Surrogate-model predictions

## monoclinic HfO2 [P21/c], I on O's site next to Si on Hf's site
ML-DFT-HSE06 results
remark: shallow levels aren't counted
transition level above valence band (+1/-1): 4.82 eV

## beta-SiC, S–Ag defect pair (S<sub>Si</sub>–Ag<sub>C</sub>)
ML-estimated DFT-HSE06 results
binding energy (positive if they attract) (between neutral defects): 4.39 eV

## θ-Al<sub>2</sub>O<sub>3</sub>, Si–Ca defect pair (Si<sub>Al</sub>–Ca<sub>Al</sub>)
estimated DFT-HSE06 results
remark: shallow levels aren't counted
transition level below conduction band (+2/+1): 6.53 eV

## Si, Be–Te defect pair (Be<sub>i</sub>–Te<sub>Si</sub>)
ML-DFT-HSE06 results
remark: shallow levels aren't counted
transition level above valence band (+1/0): 0.97 eV